- Fe2O5V2 (#2): ML-r²SCAN+U E(lowest non-FM order) − E(FM) -78 meV per magnetic atom
- CuVF4 (Cmmm): ML-r²SCAN+U+rVV10 E(lowest non-FM order) − E(FM) 0 meV per magnetic atom
- BIr24P11 (#189): ML-r2SCAN E(lowest non-FM order) − E(FM) 2 meV per magnetic atom
- ordered FeSi3.75Sn0.25 (#83): ML-r2SCAN E(lowest non-FM order) − E(FM) -2 meV per magnetic atom